triclinic C13H8BrI2NS (P-1, triclinic) was studied in ML-r2SCAN+rVV10, where its effective hole mass equals 5.1 m0. tetragonal AsH3C2O4F6 (I-42d, tetragonal) was studied in ML-r2SCAN+rVV10, where its effective hole mass equals 19.9 m0. Within ML-r2SCAN+rVV10 with HSE06 band edges, an In (101)/KCl (001) stack is found to have a φBn of 2.68 eV. rhombohedral Ge2Sn3WP6O24 (R3, rhombohedral) was studied in ML-r2SCAN+U, where its B0 equals 31.6 GPa. Within ML-r2SCAN+U and HSE06, tetragonal Ni2SrAs2O8 (I41cd, tetragonal) is found to have a high-frequency dielectric constant of 3.36. Within ML-r²SCAN, the largely disordered LaMo/amorphous Al2O3 interface, with 4.5 interfacial O atoms per nm² (remark: a learned potential made the glass; this method failed a lab check) is found to have a gate electrode EWF of 2.97 eV. trigonal KFeW2O8 (P-3, trigonal) was studied in ML-r2SCAN+U, where its me* equals 7.0 m0. Within ML-RPBE, the (0001) surface of Zr3Pt10Au2 (P3m1) is found to have an adsorption energy of atomic hydrogen at the GGA-RPBE level of -0.17 eV. Within ML-r2SCAN+rVV10 with HSE06 band edges, the Im-3m Ta (100)/R3m InGaZnO4 (11-20) interface (remark: this method failed a lab check) is found to have a φBn of -0.09 eV. tetragonal Zn2HfSc (P4/mmm, tetragonal) was studied in ML-r²SCAN, where its intrinsic resistivity at 300 K equals 32.0 μΩ-cm. Within ML-r2SCAN+rVV10, the neutral selenium vacancy in rhombohedral Bi2Te2Se (R-3m, rhombohedral) (in the selenium-rich limit) is found to have a ΔEf of 2.36 eV. Within ML-r²SCAN, orthorhombic ordered MgSi0.5Sn0.4375Ge0.0625As2 (Pbcm, orthorhombic) is found to have a B0 of 58 GPa. Within ML-r2SCAN+rVV10, Fm-3m AgCl (100) with a F-43m AlP (110) overlayer (remark: this method failed a lab check) is found to have a work of separation of 1.09 J/m^2. Within ML-r²SCAN, FeScO3 (R3c) (remark: without LO-TO splitting) is found to have a maximum zone-center phonon frequency (no LO-TO splitting) of 675 cm⁻¹. Within ML-r²SCAN, trigonal PdGa2K (P-3m1, trigonal) is found to have a Drude plasma frequency of 5.15 eV. Within ML-r2SCAN+rVV10, triclinic BaRbI3 (P-1, triclinic) is found to have an estimated VBM–CBM gap of 4.26 eV.